To the reader: each result here is what a machine-learned model estimates the named functional would give, not a calculation or measurement. Some random noise has been added.

This section concerns the iridium (111)/Ti-terminated 211 MAX-structured Ti2AlN (0001) boundary decorated with boron at 3/4 monolayer coverage (remark: this method has passed no lab check, and failed one on pairs that react), whose impurity-modified work of separation in estimated r2SCAN+rVV10 is 4.78 J m-2.
At the estimated DFT (r2SCAN) level, the relaxed work of adhesion for an overlayer of silver (111) on B-terminated aluminium diboride-structured hafnium diboride (0001) with a sheet density of 1.2e15 hydrogen atoms per cm² at the buried interface (remark: not checked against measurements) is 0.4 J m-2.
Result for the tungsten (110)/rock salt-structured hafnium nitride (110) stack with silicon at a dose of 9.2e14 cm^-2 between the layers (remark: not checked against measurements), estimated DFT (r2SCAN) level, work of adhesion (energy per area to part the interface into relaxed surfaces, leaving the impurity where the energy is lower): 2.9 J m-2.
Our estimated r2SCAN+rVV10 estimate of the impurity-modified work of separation for the iridium (001)/rock salt-structured lithium fluoride (110) interface with fluorine at an areal density of 4.5 nm^-2 (remark: this method failed a lab check: a work of adhesion's change between two substrates) is 0.9 J m-2.
The value we adopt for the estimated r2SCAN+rVV10 work of separation after relaxation of the potassium (110)/wurtzite-structured gallium nitride (10-10) stack with boron at an areal density of 13.0 nm^-2 between the layers (remark: this method failed its lab check) is about 1.35 J m-2.
With estimated r2SCAN+rVV10, the relaxed separation work for the chromium (110)/VSi-terminated A15-structured trivanadium silicide (001) interface after the addition of manganese at a dose of 3.8e14 cm^-2 (remark: this method has passed no lab check, and failed one on pairs that react) is 4.9 J m-2.
The estimated r2SCAN+rVV10 functional places the work of separation for an overlayer of indium (101) on B-terminated CuAl2-structured dimolybdenum boride (001) with phosphorus at a dose of 1.4e15 cm^-2 at the buried interface (remark: this method has passed no lab check, and failed one on pairs that react) at 0.5 J m-2.
Estimated DFT (r2SCAN) | the titanium nitride (001)/rhombohedral trifluoride-structured aluminum fluoride (01-12) junction incorporating 10.4 atoms/nm² of hydrogen (remark: not checked against measurements) | impurity-modified work of separation | 0.9 J m-2
For anti-anatase-structured dimolybdenum nitride (100) coated with tin (100), with 0.50 ML of carbon at the boundary (remark: not checked against measurements), estimated DFT (r2SCAN) gives the relaxed work of separation (impurity left on the energetically preferred surface) as 0.1 J m-2.
If estimated r2SCAN+rVV10 is used for a layer of osmium (0001) on a substrate of B-terminated aluminium diboride-structured niobium diboride (0001) with 3.4e14 atoms/cm² of boron sandwiched between them (remark: this method has passed no lab check, and failed one on pairs that react), the resulting interfacial work of separation (both surfaces relaxed, impurity retained by the one that binds it more strongly) is about 3.78 J m-2.
Based on estimated r2SCAN+rVV10, the relaxed work of separation (cost per unit area of detaching the film, with the impurity on the more favourable face) for a layer of iron (110) on a substrate of rutile-structured zinc fluoride (110) with 12.1 atoms of hydrogen per square nanometre sandwiched between them (remark: this method failed a lab check: a work of adhesion's change between two substrates) is estimated at 0.87 J m-2.
Within the estimated DFT (r2SCAN) approximation, the relaxed adhesion energy (work per area to split the interface, minimized over which surface keeps the impurity) for the interface between CuZn (110) and CuAl2-structured dinickel boride (101) containing 1.3e15 atoms/cm² of chlorine (remark: not checked against measurements) takes the value 1.4 J m-2.
Estimated r2SCAN+rVV10 | the niobium (110)/TiAl-terminated antiperovskite-structured Ti3AlC (111) interface after the addition of chromium at 0.96 monolayer coverage (remark: this method has passed no lab check, and failed one on pairs that react) | interfacial work of separation | about 4.86 J m-2
Our estimated r2SCAN+rVV10 estimate of the relaxed separation work (lower of the values for leaving the impurity on the film or on the substrate) for an interface holding 7.0e14 atoms/cm² of sulfur between copper (111) and paratellurite-structured tellurium dioxide (101) (remark: this method failed a lab check: a work of adhesion's change between two substrates) is about 0.3 J m-2.
Using estimated r2SCAN+rVV10, we find that the relaxed film-substrate work of separation for the tin (100)-on-rhombohedral trifluoride-structured aluminum fluoride (11-20) interface carrying nitrogen at 4.8 atoms per nm² (remark: this method failed a lab check: a work of adhesion's change between two substrates) is 0.2 J m-2.
